Crystal, Symmetry, System, Theory, Result
Zr2FeCo3, P63/mmc, -, ML-r2SCAN, best-axis ρλ 17 ×10⁻¹⁶ Ω m²
BaTm2S4, Pnma, -, ML-r2SCAN+rVV10, C66 38 GPa
Cu₂Cd₂O₅, Fdd2, "(010) surface, from the bulk band edges", ML-HSE06, CBM depth below vacuum 5.3 eV
LiCeNb₄O₁₂, C2/c, -, ML-r2SCAN+U shifted to the HSE06 gap, estimated E_onset − Eg 0.18 eV
AlF₃ (11-20)/hexagonal BN (0001) interface, -, -, ML-r2SCAN+rVV10, shortest interatomic distance across the interface 2.8 Å
Mg₂MnRh₅Si₂, P4/mbm, -, ML-r2SCAN, average sound velocity 3.6 km s⁻¹
MgGaSbTe, R3m, T/K = 300, ML-r2SCAN+rVV10, heat-capacity-weighted anharmonic linewidth-to-frequency ratio in percent 0.7
La₆CrSn₂, P-62m, -, ML-r2SCAN, average sound velocity 2.0 km s⁻¹